The numbers that follow are not calculations or measurements: all are machine-learned estimates of what the specified method would give. Some random noise has been added.

Going by ML-predicted r2SCAN+rVV10, the separation energy per unit area (after relaxation, impurity kept on the side that minimizes the energy) for the gold(111)/zirconia(001) (baddeleyite structure) junction incorporating 8.7 atoms/nm² of boron (remark: this method failed a lab check: a work of adhesion's change between two substrates) should be about 1.6 J/m².
ML-predicted DFT (r2SCAN) puts the work of separation after relaxation for an overlayer of CuAu(101) on tantalum monoboride (111) (CrB structure) with hydrogen at an areal density of 3.1 nm^-2 at the buried interface (remark: not checked against measurements) at about 2.7 J/m².
For the aluminum(001)/lanthanum scandate (100) (orthorhombic perovskite structure) stack with 7.7 nitrogen atoms per square nanometre between the layers (remark: not checked against measurements), the relaxed interfacial work of separation at the ML-predicted DFT (r2SCAN) level of theory is 1.9 J/m².
The ML-predicted DFT (r2SCAN) relaxed separation work for a layer of gold(111) on a substrate of Pd-terminated PdCoO2(0001) (delafossite structure) with a sheet density of 8.3e14 oxygen atoms per cm² sandwiched between them (remark: not checked against measurements) is 0.4 J/m².
For the indium(101)/strontium oxide (001) (rock salt structure) boundary decorated with 0.38 ML of boron (remark: this method failed a lab check: a work of adhesion's change between two substrates), the ML-predicted r2SCAN+rVV10 work of separation (relaxed, with the impurity staying on whichever surface gives the lower energy) is 0.92 J/m².
The ML-predicted r2SCAN+rVV10 separation energy per unit area (after relaxation, impurity kept on the side that minimizes the energy) for the interface between magnesium(0001) and yttrium monosilicide (010) (CrB structure) containing 1.3e15 boron atoms per square centimetre (remark: this method has passed no lab check, and failed one on pairs that react) is 1.8 J/m².
For a system consisting of the rhodium(001)/silica(0001) (quartz structure) interface after the addition of hydrogen at 2/3 monolayer coverage (remark: this method failed a lab check: a work of adhesion's change between two substrates), the ML-predicted r2SCAN+rVV10 impurity-modified work of separation is 0.6 J/m².
For antimony(0001) on lanthanum oxide (0001) (A-type sesquioxide structure) with chlorine at a dose of 8.3e14 cm^-2 trapped beneath the film (remark: this method failed a lab check: a work of adhesion's change between two substrates), the relaxed separation work (lower of the values for leaving the impurity on the film or on the substrate) expected from ML-predicted r2SCAN+rVV10 is 0.58 J/m².
For CuPd(110)/Hf-terminated strontium hafnate (101) (orthorhombic perovskite structure) with 9.0 atoms/nm² of nitrogen between film and substrate (remark: this method failed a lab check: a work of adhesion's change between two substrates), the ML-predicted r2SCAN+rVV10 relaxed interfacial work of separation is 0.48 J/m².
The work of separation after relaxation that ML-predicted r2SCAN+rVV10 assigns to the interface between cadmium(0001) and rhodium silicide (001) (FeSi structure) containing 12.8 atoms/nm² of hydrogen (remark: this method has passed no lab check, and failed one on pairs that react) is about 0.7 J/m².
Applied to a film of bismuth(0001) on V-terminated vanadium aluminum carbide (0001) (211 MAX structure) with carbon at a coverage of 2.14 ML at the interface (remark: this method has passed no lab check, and failed one on pairs that react), ML-predicted r2SCAN+rVV10 gives the relaxed separation energy per unit area as about 0.4 J/m².
With exchange and correlation described by ML-predicted DFT (r2SCAN), the relaxed film-substrate work of separation for an overlayer of rhodium(111) on tungsten trioxide (010) (monoclinic tungsten trioxide structure) with boron at a dose of 8.1e14 cm^-2 at the buried interface (remark: not checked against measurements) is about 1.2 J/m².
We report the ML-predicted DFT (r2SCAN) relaxed separation work (lower of the values for leaving the impurity on the film or on the substrate) for the platinum(111)/yttrium fluoride (010) (β-YF3 structure) interface with 2.7 hydrogen atoms per square nanometre (remark: not checked against measurements) as 0.2 J/m².
With exchange and correlation described by ML-predicted r2SCAN+rVV10, the interfacial work of separation (both surfaces relaxed, impurity retained by the one that binds it more strongly) for an interface holding an amount of nitrogen equivalent to 0.86 ML between indium(101) and zirconia(001) (tetragonal zirconia structure) (remark: this method failed a lab check: a work of adhesion's change between two substrates) is 0.63 J/m².
